| Crystal | Theory | Remark | Result |
|---|---|---|---|
| AlSb0.8125As0.1875–Al0.4375In0.5625As heterointerface, strained to InP (001) | ML-HSE06 + spin-orbit coupling | this method failed a lab check | CBM of In0.5625Al0.4375As relative to AlAs0.1875Sb0.8125 -0.5 eV |
| Cd0.4375Hg0.5625S–In0.5625Al0.4375As0.5P0.1875Sb0.3125 heterointerface, strained to MgS0.0625Se0.9375 (001) | ML-HSE06 + spin-orbit coupling | this method failed a lab check | CBM of In0.5625Al0.4375As0.5P0.1875Sb0.3125 relative to Hg0.5625Cd0.4375S 1.1 eV |
| GaAs0.4375P0.5625/AlAs0.625Sb0.375 on GaAs(001) | ML-HSE06 + spin-orbit coupling | this method failed a lab check | CBM of AlAs0.625Sb0.375 relative to GaAs0.4375P0.5625 -0.2 eV |
| Zn0.8125Hg0.1875Se–In0.25Al0.6875Ga0.0625As heterointerface, strained to InP (001) | ML-HSE06 + spin-orbit coupling | this method failed a lab check | CBM of In0.25Al0.6875Ga0.0625As relative to Hg0.1875Zn0.8125Se 0.6 eV |
| Cd0.625Zn0.375Se–In0.375Ga0.625As0.75Sb0.25 heterointerface, strained to InP (001) | ML-HSE06 + spin-orbit coupling | this method failed a lab check | CBM of In0.375Ga0.625As0.75Sb0.25 relative to Zn0.375Cd0.625Se -0.1 eV |
| AlSb–Al0.5Ga0.5As0.5Sb0.5 heterointerface, strained to AlSb (110) | ML-HSE06 + spin-orbit coupling | this method failed a lab check | CBM of Al0.5Ga0.5As0.5Sb0.5 relative to AlSb -0.7 eV |
| In0.6875Al0.3125As0.5625Sb0.4375–In0.5Al0.25Ga0.25As0.9375Sb0.0625 heterointerface, strained to GaSb (001) | ML-HSE06 + spin-orbit coupling | this method failed a lab check | CBM of In0.5Al0.25Ga0.25As0.9375Sb0.0625 relative to In0.6875Al0.3125As0.5625Sb0.4375 -0.3 eV |
| In0.4375Ga0.5625As/Al0.1875Ga0.8125Sb on GaSb(001) | ML-HSE06 + spin-orbit coupling | this method failed a lab check | CBM of Al0.1875Ga0.8125Sb relative to In0.4375Ga0.5625As 1.0 eV |
| Ga0.5In0.5P–Ga0.4375In0.5625P heterointerface, strained to GaAs (110) | ML-HSE06 + spin-orbit coupling | this method failed a lab check | CBM of In0.5625Ga0.4375P relative to In0.5Ga0.5P 0.0 eV |
| ZnTe0.5625S0.4375–Al0.125In0.875As heterointerface, strained to InAs (001) | ML-HSE06 + spin-orbit coupling | this method failed a lab check | CBM of In0.875Al0.125As relative to ZnS0.4375Te0.5625 -0.9 eV |
| In0.75Ga0.25As0.75Sb0.25–GaSb0.8125N0.1875 heterointerface, strained to InP (001) | ML-HSE06 + spin-orbit coupling | this method failed a lab check | CBM of GaN0.1875Sb0.8125 relative to In0.75Ga0.25As0.75Sb0.25 0.7 eV |
| GaSb0.5625As0.4375–MgSe0.8125S0.1875 heterointerface, strained to InP (001) | ML-HSE06 + spin-orbit coupling | this method failed a lab check | CBM of MgS0.1875Se0.8125 relative to GaAs0.4375Sb0.5625 0.5 eV |
| InP–GaP0.4375As0.5625 heterointerface, strained to GaAs (001) | ML-HSE06 + spin-orbit coupling | this method failed a lab check | CBM of GaAs0.5625P0.4375 relative to InP 0.4 eV |
| In0.625Al0.375As0.3125P0.6875/Si on GaAs(110) | ML-HSE06 + spin-orbit coupling | this method failed a lab check | CBM of Si relative to In0.625Al0.375As0.3125P0.6875 -0.5 eV |
| Ga0.5In0.5P–In0.5Al0.375Ga0.125As heterointerface, strained to InAs0.125P0.875 (001) | ML-HSE06 + spin-orbit coupling | this method failed a lab check | CBM of In0.5Al0.375Ga0.125As relative to In0.5Ga0.5P -0.1 eV |
| Hg0.0625Zn0.9375S0.1875Te0.8125–In0.3125Al0.6875As0.5625Sb0.4375 heterointerface, strained to InP (001) | ML-HSE06 + spin-orbit coupling | this method failed a lab check | CBM of In0.3125Al0.6875As0.5625Sb0.4375 relative to Hg0.0625Zn0.9375S0.1875Te0.8125 0.0 eV |
| In0.875Al0.125P/AlAs0.375Sb0.625 on GaSb(001) | ML-HSE06 + spin-orbit coupling | this method failed a lab check | CBM of AlAs0.375Sb0.625 relative to In0.875Al0.125P 0.6 eV |
| Ga0.25Al0.75As–Ge0.875Si0.125 heterointerface, strained to GaAs (001) | ML-HSE06 + spin-orbit coupling | this method failed a lab check | CBM of Si0.125Ge0.875 relative to Al0.75Ga0.25As -0.1 eV |
| GaAs–Si heterointerface, strained to GaAs (110) | ML-HSE06 + spin-orbit coupling | this method failed a lab check | CBM of Si relative to GaAs -0.4 eV |
| Cd0.6875Zn0.3125Se–InP heterointerface, strained to GaAs (001) | ML-HSE06 + spin-orbit coupling | this method failed a lab check | CBM of InP relative to Zn0.3125Cd0.6875Se 0.3 eV |
| Ga0.5625Al0.4375As–Al0.1875Ga0.8125P0.5625Sb0.4375 heterointerface, strained to GaAs (110) | ML-HSE06 + spin-orbit coupling | this method failed a lab check | CBM of Al0.1875Ga0.8125P0.5625Sb0.4375 relative to Al0.4375Ga0.5625As -0.2 eV |
| Al0.6875In0.3125Sb–In0.25Al0.75As0.1875Sb0.8125 heterointerface, strained to GaSb (001) | ML-HSE06 + spin-orbit coupling | this method failed a lab check | CBM of In0.25Al0.75As0.1875Sb0.8125 relative to In0.3125Al0.6875Sb 0.0 eV |
| InP0.125As0.875–InP heterointerface, strained to In0.375Ga0.625As (001) | ML-HSE06 + spin-orbit coupling | this method failed a lab check | CBM of InP relative to InAs0.875P0.125 0.4 eV |
| Al0.5In0.5As–In0.1875Al0.0625Ga0.75As heterointerface, strained to InP (001) | ML-HSE06 + spin-orbit coupling | this method failed a lab check | CBM of In0.1875Al0.0625Ga0.75As relative to In0.5Al0.5As -0.4 eV |